Machine-learning estimates, not calculations

Calculations on interstitial H next to interstitial K in monoclinic HfO2 [P21/c] with ML-predicted HSE06 (remark: shallow levels aren't counted) yield a +2/0 thermodynamic level (from VBM) of 3.74 eV.
Calculations on the Cl-on-C substitution adjacent to the Co_i defect in 4H-SiC [P63mc] with ML-HSE06 yield a binding energy (Fermi level at mid-gap) of -0.07 eV.
With ML-HSE06, we obtain for the Ti_Al-Co_i pair in wurtzite AlN (remark: shallow levels aren't counted) an energy of the 0/-1 transition above the valence band top of 5.08 eV.
Calculations on the P_Ga-Sc_Ga pair in β-Ga2O3 with ML-estimated HSE06 yield a binding energy (positive if they attract) (P_Ga(+2) + Sc_Ga(0) → P_Ga–Sc_Ga(+2)) of 0.15 eV.
Calculations on Mn_i [+2] in Al2O3 [R-3c] (corundum) with ML-HSE06 yield a migration energy of 3.35 eV.
With ML-HSE06, we obtain for the nearest-neighbour pair of Cl occupying one N site and Te occupying one N site in wurtzite GaN a binding energy (positive if they attract) (Cl_N(0) + Te_N(+1) → Cl_N–Te_N(+1)) of 0.17 eV.
With surrogate HSE06, we obtain for La substituting for Zr next to substitutional Re on the Zr sublattice in monoclinic ZrO2 a charge-neutral pair binding energy of 3.36 eV.